Approximate values from a learned model for real and hypothetical materials (not simulated directly):

[an ML model of the study of adsorption in HSE06+D4 (starting from r²SCAN's structures)] orthorhombic ScTiSi2(111) surface (space group Amm2): HSE06-D4 Ead of H = -0.51 eV
[ML-r²SCAN+U] triclinic Ba5Zr2U2BiO15 (space group P-1): electron effective mass = 7.5 m_e
[ML-r2SCAN meta-GGA] KTi9MoGa26O5 (space group I4mm), (100) surface: surface formation energy = 0.86 J m⁻²
[ML-r²SCAN+rVV10 with HSE06 band edges] tetragonal YSi2(001) contact on AgScSe2(10-10) (remark: this method failed a lab check): n-type Schottky barrier = 0.68 eV
[ML-r2SCAN meta-GGA] orthorhombic V2Fe3Pd (space group Cmmm): plasma frequency ωp = 3.81 eV
[ML-RPBE] monoclinic La3BiNSe(011) surface (space group P2_1/m): energy of nitrogen adsorption with the revised Perdew–Burke–Ernzerhof (RPBE) functional = -1.07 eV
[ML-r2SCAN meta-GGA] MgCu2Sr2 (space group Pmmn), (010) surface: work function = 2.56 eV
[ML-DD-r²SCANH with spin-orbit coupling] orthorhombic CsTa2O5F (space group Pna2_1): predicted electronic band gap = 6.03 eV